Machine-learning estimates for materials that may not exist.

Task: estimate the ML-r2SCAN with HSE06's shift result for a-ITZO (Sn:In:Zn = 72:20:8) (remark: a learned potential made the glass; this method failed a lab check).
Answer: estimated optical band gap (Tauc) 2.14 eV

Task: estimate the ML-r2SCAN with HSE06's shift result for a-As–Sb–Te (19 at.% As, 65 at.% Sb and 16 at.% Te) (remark: a learned potential made the glass; this method failed a lab check).
Answer: estimated optical band gap (Tauc) 0.27 eV

Q: What does ML-r2SCAN with HSE06's shift give for amorphous aluminum lead yttrium oxide (Pb/(Al+Pb+Y) = 0.21, Y/(Al+Pb+Y) = 0.08) (remark: a learned potential made the glass; this method failed a lab check)?
A: The estimated optical band gap (Tauc) is 4.05 eV.

Task: estimate the ML-r2SCAN with HSE06's shift result for amorphous Al56Mg30P14 oxide (remark: a learned potential made the glass; this method failed a lab check).
Answer: estimated optical band gap (Tauc) 5.60 eV

Task: estimate the ML-r2SCAN with HSE06's shift result for amorphous Si78Sc22 oxide (remark: a learned potential made the glass; this method failed a lab check).
Answer: estimated optical band gap (Tauc) 6.28 eV

Q: What does ML-r2SCAN with HSE06's shift give for a-Ge–Si–Se (14 at.% Ge, 25 at.% Si and 61 at.% Se) (remark: a learned potential made the glass; this method failed a lab check)?
A: The estimated optical band gap (Tauc) is 1.94 eV.

Task: estimate the ML-r2SCAN with HSE06's shift result for a-HfAlON (21.9 at.% Hf, 17.9 at.% Al, 39.1 at.% O and 21.1 at.% N) (remark: a learned potential made the glass; this method failed a lab check).
Answer: estimated optical band gap (Tauc) 3.86 eV

Q: What does ML-r2SCAN with HSE06's shift give for amorphous Zr43Si29Al21B7 oxide (remark: a learned potential made the glass; this method failed a lab check)?
A: The estimated optical band gap (Tauc) is 5.49 eV.

Task: estimate the ML-r2SCAN with HSE06's shift result for amorphous Zr37Si34La29 oxide (remark: a learned potential made the glass; this method failed a lab check).
Answer: estimated optical band gap (Tauc) 5.57 eV

Q: What does ML-r2SCAN with HSE06's shift give for a-Ge–As–Te (10 at.% Ge, 5 at.% As and 85 at.% Te) (remark: a learned potential made the glass; this method failed a lab check)?
A: The estimated optical band gap (Tauc) is 0.56 eV.

Task: estimate the ML-r2SCAN with HSE06's shift result for amorphous lanthanum titanium hafnium oxide (Ti/(La+Ti+Hf) = 0.4, Hf/(La+Ti+Hf) = 0.15) (remark: a learned potential made the glass; this method failed a lab check).
Answer: estimated optical band gap (Tauc) 4.56 eV

Q: What does ML-r2SCAN with HSE06's shift give for amorphous tantalum germanium boron oxide (Ge/(Ta+Ge+B) = 0.18, B/(Ta+Ge+B) = 0.05) (remark: a learned potential made the glass; this method failed a lab check)?
A: The estimated optical band gap (Tauc) is 4.79 eV.

Q: What does ML-r2SCAN with HSE06's shift give for amorphous Ag–Ge alloy (82 at.% Ag and 18 at.% Ge) (remark: a learned potential made the glass; this method failed a lab check)?
A: The estimated optical band gap (Tauc) is 1.85 eV.

Q: What does ML-r2SCAN with HSE06's shift give for amorphous Zr49Te30Si21 oxide (remark: a learned potential made the glass; this method failed a lab check)?
A: The estimated optical band gap (Tauc) is 4.23 eV.

Q: What does ML-r2SCAN with HSE06's shift give for amorphous zirconium bismuth niobium oxide (Bi/(Zr+Bi+Nb) = 0.29, Nb/(Zr+Bi+Nb) = 0.24) (remark: a learned potential made the glass; this method failed a lab check)?
A: The estimated optical band gap (Tauc) is 3.91 eV.

Q: What does ML-r2SCAN with HSE06's shift give for a-AlSiGaON (25.4 at.% Al, 9.2 at.% Si, 9.2 at.% Ga, 28.1 at.% O and 28.1 at.% N) (remark: a learned potential made the glass; this method failed a lab check)?
A: The estimated optical band gap (Tauc) is 4.07 eV.

Task: estimate the ML-r2SCAN with HSE06's shift result for amorphous germanium bismuth zirconium oxide (Bi/(Ge+Bi+Zr) = 0.25, Zr/(Ge+Bi+Zr) = 0.22) (remark: a learned potential made the glass; this method failed a lab check).
Answer: estimated optical band gap (Tauc) 4.41 eV

Q: What does ML-r2SCAN with HSE06's shift give for a-Ga–Ge–Te (16 at.% Ga, 13 at.% Ge and 71 at.% Te) (remark: a learned potential made the glass; this method failed a lab check)?
A: The estimated optical band gap (Tauc) is 0.65 eV.

Q: What does ML-r2SCAN with HSE06's shift give for amorphous lead hafnium titanium oxide (Hf/(Pb+Hf+Ti) = 0.35, Ti/(Pb+Hf+Ti) = 0.15) (remark: a learned potential made the glass; this method failed a lab check)?
A: The estimated optical band gap (Tauc) is 3.25 eV.

Task: estimate the ML-r2SCAN with HSE06's shift result for amorphous silicon hafnium barium gallium oxide (Hf/(Si+Hf+Ba+Ga) = 0.35, Ba/(Si+Hf+Ba+Ga) = 0.17, Ga/(Si+Hf+Ba+Ga) = 0.13) (remark: a learned potential made the glass; this method failed a lab check).
Answer: estimated optical band gap (Tauc) 5.81 eV

Q: What does ML-r2SCAN with HSE06's shift give for amorphous hafnium aluminum silicon oxide (Al/(Hf+Al+Si) = 0.11, Si/(Hf+Al+Si) = 0.06) (remark: a learned potential made the glass; this method failed a lab check)?
A: The estimated optical band gap (Tauc) is 5.58 eV.

Q: What does ML-r2SCAN with HSE06's shift give for amorphous Mg58B25W11Ni6 oxide (remark: a learned potential made the glass; this method failed a lab check)?
A: The estimated optical band gap (Tauc) is 4.54 eV.

Q: What does ML-r2SCAN with HSE06's shift give for amorphous silicon tantalum aluminum oxide (Ta/(Si+Ta+Al) = 0.22, Al/(Si+Ta+Al) = 0.06) (remark: a learned potential made the glass; this method failed a lab check)?
A: The estimated optical band gap (Tauc) is 5.32 eV.

Q: What does ML-r2SCAN with HSE06's shift give for amorphous boron indium magnesium oxide (In/(B+In+Mg) = 0.44, Mg/(B+In+Mg) = 0.09) (remark: a learned potential made the glass; this method failed a lab check)?
A: The estimated optical band gap (Tauc) is 3.62 eV.